Values estimated by a neural network for real and hypothetical materials (not simulated directly):

1. monoclinic AgInCr4Se8 (space group C2), at a temperature of 300 K: ML-r²SCAN lattice thermal conductivity κl in the absence of isotopic disorder 3.5 W/m-K
2. triclinic Mg2MnSbO6 (space group P1), at a temperature of 300 K: ML-r²SCAN+U lattice thermal conductivity κl in the absence of isotopic disorder 11.6 W/m-K
3. monoclinic VOF3 (space group Cm), at a temperature of 300 K: ML-r²SCAN+U+rVV10 lattice thermal conductivity κl in the absence of isotopic disorder 1.96 W/m-K
4. tetragonal Al2SnSe (space group I-42d): ML-r²SCAN directionally averaged lattice thermal conductivity κl at 300 K for a monoisotopic composition (Peierls–Boltzmann equation, r2SCAN) 12.7 W/m-K
5. trigonal PbAs2O6 (space group P-31m): ML-r²SCAN directionally averaged lattice thermal conductivity κl at 300 K for a monoisotopic composition (Peierls–Boltzmann equation, r2SCAN) 8.0 W/m-K
6. cubic Ac2Sn2O7 (space group Fd-3m), at a temperature of 300 K: ML-r²SCAN lattice thermal conductivity κl in the absence of isotopic disorder 6.1 W/m-K
7. triclinic Cs2Pu2Hg2Se3O3 (space group P-1), at a temperature of 300 K: ML-r²SCAN+rVV10 lattice thermal conductivity κl in the absence of isotopic disorder 0.72 W/m-K
8. monoclinic BaAlGaO4 (space group Cc): ML-r²SCAN directionally averaged lattice thermal conductivity κl at 300 K for a monoisotopic composition (Peierls–Boltzmann equation, r2SCAN) 2.02 W/m-K
9. tetragonal MnBeSe2 (space group I-42d): ML-r²SCAN directionally averaged lattice thermal conductivity κl at 300 K for a monoisotopic composition (Peierls–Boltzmann equation, r2SCAN) 18.4 W/m-K
10. monoclinic Ba3TeO6 (space group C2/c): ML-r²SCAN directionally averaged lattice thermal conductivity κl at 300 K for a monoisotopic composition (Peierls–Boltzmann equation, r2SCAN) 1.00 W/m-K
11. monoclinic SrMn4O8 (space group C2/m), at a temperature of 300 K: ML-r²SCAN+U lattice thermal conductivity κl in the absence of isotopic disorder 10.3 W/m-K
12. triclinic KHTeO3 (space group P-1): ML-r²SCAN directionally averaged lattice thermal conductivity κl at 300 K for a monoisotopic composition (Peierls–Boltzmann equation, r2SCAN) 1.36 W/m-K
13. rhombohedral BiHg2SbO6 (space group R3), at a temperature of 300 K: ML-r²SCAN lattice thermal conductivity κl in the absence of isotopic disorder 1.62 W/m-K
14. trigonal Ba3SrXe2F17 (space group P-3m1), at a temperature of 300 K: ML-r²SCAN lattice thermal conductivity κl in the absence of isotopic disorder 0.90 W/m-K
15. trigonal Li2NiO2 (space group P-3m1), at a temperature of 300 K: ML-r²SCAN lattice thermal conductivity κl in the absence of isotopic disorder 18.5 W/m-K
16. monoclinic SmScSi2O7 (space group C2): ML-r²SCAN directionally averaged lattice thermal conductivity κl at 300 K for a monoisotopic composition (Peierls–Boltzmann equation, r2SCAN) 5.3 W/m-K
17. orthorhombic TlCuHfSe3 (space group Cmcm): ML-r²SCAN+rVV10 directionally averaged lattice thermal conductivity κl at 300 K for a monoisotopic composition (Peierls–Boltzmann equation, r2SCAN) 1.15 W/m-K
18. orthorhombic Bi2ZrS5 (space group Pnma), at a temperature of 300 K: ML-r²SCAN lattice thermal conductivity κl in the absence of isotopic disorder 1.37 W/m-K
19. Sr3Cu2Mg2As4 (space group P-3m1), at 300 K: ML-r²SCAN lattice thermal conductivity κl in the absence of isotopic disorder 4.0 W/m-K
20. monoclinic CsRb5BaSi8O20 (space group Pm): ML-r²SCAN directionally averaged lattice thermal conductivity κl at 300 K for a monoisotopic composition (Peierls–Boltzmann equation, r2SCAN) 0.72 W/m-K
21. orthorhombic MgSi2O5 (space group Imm2), temperature: 300: ML-r²SCAN directionally averaged lattice thermal conductivity κl at 300 K for a monoisotopic composition (Peierls–Boltzmann equation, r2SCAN) 13.2 W/m-K
22. La2MgO4 (space group C2/m), at 300 K: ML-r²SCAN lattice thermal conductivity κl in the absence of isotopic disorder 3.00 W/m-K
23. rhombohedral LiBa3SbO6 (space group R-3c): ML-r²SCAN directionally averaged lattice thermal conductivity κl at 300 K for a monoisotopic composition (Peierls–Boltzmann equation, r2SCAN) 2.08 W/m-K
24. monoclinic Y4Al2O9 (space group P21/c): ML-r²SCAN directionally averaged lattice thermal conductivity κl at 300 K for a monoisotopic composition (Peierls–Boltzmann equation, r2SCAN) 2.48 W/m-K